Surrogate-model predictions

a film of tetragonal SrGa₄(101) on cubic YH₂(110) was studied in estimated r2SCAN+rVV10, where its work of interfacial separation equals 1.6 J/m².
Within estimated r2SCAN+rVV10, a film of hexagonal Ho(101̄0) on hexagonal CrSb(101̄0) is found to have a work of interfacial separation of 2.6 J/m².
Within estimated r2SCAN+rVV10, a film of hexagonal YB₂(101̄1) on cubic ScS(100) is found to have a work of interfacial separation of 1.4 J/m².
Cmcm TiSi2(010) on Pnma ZrPtGe(100) was studied in estimated r2SCAN+rVV10, where its work of interfacial separation equals 3.7 J/m².